Estimates, from a fitted model

# ML-estimated band gap [eV]; ML-estimated linear thermal expansion coefficient [ppm/K]; ML-estimated bulk modulus B [gigapascals]; ML-estimated Debye temperature [K]; ML-estimated total thermal conductivity [W/(m K)]
Bi(CuSe)3, 0.8 15 39.0 169 0.48
Sb0.1P0.9, 0.57 10 32.2 301 5.5
Tb6Mn3Nb2Ni3O23, 1.8 9 171 460 1.6
RbNd0.4In1.6CuS4, 1.9 15 38.9 231 0.9
Ta2Y2Lu2N4O5, 2.3 9 173 427 2.9
CdSiN2, 3.2 4.8 185 556 14
C15.99Na0.01H8Br2N2O2 (space group P21/c), 1.6 29 12.6 253 2.5
CsIn2AgS4, 2.2 14 30.1 186 0.77